Machine-learning estimates, not calculations

compound  theory  remark  result
LaSn3(110)/ZnWO4(010) stack  ML-r2SCAN+rVV10  this method failed a lab check: work of separation  work per unit area to separate the interface into two free surfaces 0.9 J/m²
ZrRh3(100)/CaH2(011) stack  ML-r2SCAN+rVV10  this method failed a lab check: work of separation  work per unit area to separate the interface into two free surfaces 2.5 J/m²
Ta2Ni(110)/FePt(001) stack  ML-r2SCAN+rVV10  -  work per unit area to separate the interface into two free surfaces 5.9 J/m²
WO3(001)/tetragonal HfO2(100) stack  ML-r2SCAN+rVV10  -  work per unit area to separate the interface into two free surfaces 0.6 J/m²
Pb(001) on VC(110) (rock salt structure)  ML-r2SCAN+rVV10  this method has passed no lab check, and failed one on pairs that react  reversible work per unit area to separate the interface into two free surfaces 1.7 J/m²
Cu(100)/RuB2(001) stack  ML-r2SCAN+rVV10  -  work per unit area to separate the interface into two free surfaces 3.2 J/m²
NiSb2(010)/CoSn2(100) stack  ML-r2SCAN+rVV10  -  work per unit area to separate the interface into two free surfaces 1.2 J/m²
Ca(111) on a W2C(101) substrate  ML-r2SCAN+rVV10  this method has passed no lab check, and failed one on pairs that react  reversible work per unit area to separate the interface into two free surfaces 2.5 J/m²